Q: What does ML-r²SCAN shifted to the HSE06 gap give for Er$_{2}$SrB$_{4}$O$_{10}$ in P2$_{1}$/c, No. 14?
A: The Abbe's number is 75.

Q: What does ML-r²SCAN+U shifted to the HSE06 gap give for TlUF$_{6}$ in Fm$\bar{3}$m, No. 225?
A: The Abbe's number is 38.0.

Task: estimate the ML-r²SCAN+rVV10 shifted to the HSE06 gap result for CsMgTeF in P-42m.
Answer: Abbe's number 17.0

Q: What does ML-r²SCAN+rVV10 shifted to the HSE06 gap give for Rb2AgI3 in Immm?
A: The Abbe's number is 22.6.

Task: estimate the ML-r²SCAN+U shifted to the HSE06 gap result for KYAs$_{2}$O$_{7}$ in P2$_{1}$/c, No. 14.
Answer: Abbe's number 52.8

Q: What does ML-r²SCAN+rVV10 shifted to the HSE06 gap give for HgGe5Br12 in C2/m?
A: The Abbe's number is 9.9.

Q: What does ML-r²SCAN shifted to the HSE06 gap give for PbReF$_{6}$ in Fm$\bar{3}$m, No. 225?
A: The Abbe's number is 47.5.

Q: What does ML-r²SCAN shifted to the HSE06 gap give for Fr2(HF)(ScF4)F in Cm?
A: The Abbe's number is 85.

Q: What does ML-r²SCAN shifted to the HSE06 gap give for NaNbV$_{2}$O$_{8}$ in P321, No. 150?
A: The Abbe's number is 17.2.

Task: estimate the ML-r²SCAN shifted to the HSE06 gap result for K$_{3}$NbO$_{3}$S in P2$_{1}$/m, No. 11.
Answer: Abbe's number 26.4

Task: estimate the ML-r²SCAN shifted to the HSE06 gap result for BaPbBr$_{2}$F$_{2}$ in P4mm, No. 99.
Answer: Abbe's number 24.8

Q: What does ML-r²SCAN+rVV10 shifted to the HSE06 gap give for PrZrAg$_{6}$Bi$_{2}$Cl$_{21}$ in P2$_{1}$2$_{1}$2$_{1}$, No. 19?
A: The Abbe's number is 8.8.

Task: estimate the ML-r²SCAN shifted to the HSE06 gap result for Bi$_{2}$Sc$_{4}$O$_{9}$ in Pbam, No. 55.
Answer: Abbe's number 25.9

Q: What does ML-r²SCAN shifted to the HSE06 gap give for AgSbF6 in P42/mcm?
A: The Abbe's number is 42.5.

Task: estimate the ML-r²SCAN+rVV10 shifted to the HSE06 gap result for Se$_{8}$H$_{12}$ClNO$_{6}$ in P$\bar{1}$, No. 2.
Answer: Abbe's number 14.5

Task: estimate the ML-r²SCAN+U shifted to the HSE06 gap result for Mn$_{4}$B$_{6}$PoO$_{12}$ in I$\bar{4}$3m, No. 217.
Answer: Abbe's number 29.5

Task: estimate the ML-r²SCAN shifted to the HSE06 gap result for Cs$_{3}$TbH$_{6}$ in Fm$\bar{3}$m, No. 225.
Answer: Abbe's number 17.2

Q: What does ML-r²SCAN shifted to the HSE06 gap give for Eu$_{3}$MgH$_{6}$RhF$_{18}$ in P3, No. 143?
A: The Abbe's number is 15.6.

Task: estimate the ML-r²SCAN shifted to the HSE06 gap result for CsSrCu$_{3}$Ag$_{3}$F$_{12}$ in Im$\bar{3}$, No. 204.
Answer: Abbe's number 20.7

Q: What does ML-r²SCAN shifted to the HSE06 gap give for HgS$_{2}$ in Pa$\bar{3}$, No. 205?
A: The Abbe's number is 8.4.

Task: estimate the ML-r²SCAN shifted to the HSE06 gap result for Na$_{2}$Ti$_{4}$O$_{9}$ (sodium tetratitanate) in P$\bar{1}$, No. 2.
Answer: Abbe's number 25.5

Q: What does ML-r²SCAN+U+rVV10 shifted to the HSE06 gap give for Rb$_{2}$K$_{2}$MnCl$_{6}$ in C2/m, No. 12?
A: The Abbe's number is 45.4.

Task: estimate the ML-r²SCAN shifted to the HSE06 gap result for Ca$_{4}$MgS$_{5}$ in Immm, No. 71.
Answer: Abbe's number 20.9

Task: estimate the ML-r²SCAN shifted to the HSE06 gap result for Sr$_{2}$Ca$_{5}$As$_{3}$PCl$_{2}$O$_{16}$ in Cmm2, No. 35.
Answer: Abbe's number 50.7

Q: What does ML-r²SCAN+rVV10 shifted to the HSE06 gap give for KPrSiSe4 in P21?
A: The Abbe's number is 12.6.

Q: What does ML-r²SCAN+U shifted to the HSE06 gap give for Sr$_{3}$Ga$_{8}$Ti$_{3}$O$_{20}$ in P$\bar{1}$, No. 2?
A: The Abbe's number is 19.2.

Q: What does ML-r²SCAN+rVV10 shifted to the HSE06 gap give for Mn$_{10}$H$_{12}$N$_{2}$O$_{4}$Zn in P2/c, No. 13?
A: The Abbe's number is 12.0.

Task: estimate the ML-r²SCAN shifted to the HSE06 gap + spin-orbit coupling result for HfNH in F$\bar{4}$3m, No. 216.
Answer: Abbe's number 12.9

Task: estimate the ML-r²SCAN shifted to the HSE06 gap result for SrMg$_{2}$Al$_{2}$N$_{4}$ in Cm, No. 8.
Answer: Abbe's number 23.9

Task: estimate the ML-r²SCAN+U shifted to the HSE06 gap result for Na5CoF8 in Cmmm.
Answer: Abbe's number 44.1

Task: estimate the ML-r²SCAN+U shifted to the HSE06 gap result for B$_{3}$Ga$_{2}$CrO$_{9}$ in P$\bar{3}$m1, No. 164.
Answer: Abbe's number 56.2

Task: estimate the ML-r²SCAN+U shifted to the HSE06 gap result for BaLaCoTaO$_{6}$ in P1, No. 1.
Answer: Abbe's number 32.9